{"formula": "C14H11TlO4", "sg": "P6_3mc", "xc": "ML-r2SCAN + spin-orbit coupling", "magnitude of the valence-band spin splitting [meV]": 0.0}
{"formula": "MoVOF9", "sg": "P21/c", "xc": "ML-HSE06 hybrid DFT", "birefringence": 0.04}